At the ML-r²SCAN level, Ac6GdLu2I3O12 (P-1) shows a mh of 2.13 m₀. At the ML-r²SCAN level, Fr3Rb2Al2H11 (P1) shows a mh of 3.22 m₀. According to ML-r²SCAN, LiBTe4SO17 (Pmma) has a mh of 4.4 m₀. At the ML-r²SCAN level, Hf2Tl2SnAuF15 (P2) shows a mh of 15.4 m₀. At the ML-r2SCAN+rVV10 level, CsNa2InP2 (C2/c) shows a mh of 1.16 m₀. According to ML-r2SCAN+rVV10, C18H20F6Au2O2Ru (P-1) has a mh of 15.4 m₀. At the ML-r2SCAN+rVV10 level, Mn2AsBr (Pmma) shows a mh of 0.78 m₀. According to ML-r²SCAN, PtGeTe (Pbca) has a mh of 0.264 m₀. At the ML-r²SCAN level, RbClO4 (P2_1/m) shows a mh of 12.6 m₀. At the ML-r2SCAN+U level, NiTa4O11 (Pnma) shows a mh of 4.1 m₀. At the ML-r2SCAN+rVV10 level, Li4Na2BiSb (P-6m2) shows a mh of 0.47 m₀. According to ML-r2SCAN+rVV10, CsRbSnSe2S (P2_1/c) has a mh of 3.19 m₀. At the ML-r²SCAN level, LiBe2NbO4 (P6_3/mmc) shows a mh of 0.96 m₀. At the ML-r²SCAN level, RbNiO2 (Cmce) shows a mh of 4.8 m₀. According to ML-r²SCAN, BaNiO(PO4) (C2/c) has a mh of 2.12 m₀. According to ML-r2SCAN+rVV10, Cs9K4Rb3Br16 (P2/c) has a mh of 4.6 m₀. At the ML-HSE06 with spin-orbit coupling where it matters, averaged at 300 K, over all directions level, Co2Cu3Ni4O9 (C2/m) (carriers: holes) shows an average effective mass of holes with the HSE06 hybrid functional of 2.29 m₀. At the ML-r²SCAN level, Na2TlTcCl8 (Cc) shows a mh of 7.9 m₀. At the ML-r²SCAN level, MgPdCO6 (P-31c) shows a mh of 3.8 m₀. At the ML-r2SCAN+rVV10 level, SrCa3Se4 (Cmmm) shows a mh of 0.76 m₀. According to ML-r²SCAN, KBa8Li3Si4O16F4 (Fmmm) has a mh of 3.4 m₀. At the ML-r²SCAN level, Na3PO4 (R3c) shows a mh of 12.1 m₀. According to ML-r²SCAN, Cr4As3PO22 (P2) has a mh of 16.3 m₀. At the ML-r²SCAN level, K2Re3S6 (C2/c) shows a mh of 1.55 m₀.